| Formula | Method | Result |
|---|---|---|
| Mg (0001)/FeCo (110) stack | ML-r2SCAN+rVV10 | contact potential difference Φ(Mg) − Φ(FeCo) -1.15 eV |
| ZrSi (010)/NbP (001) stack, fit 2 | ML-r2SCAN+rVV10 | contact potential difference Φ(ZrSi) − Φ(NbP) 0.39 eV |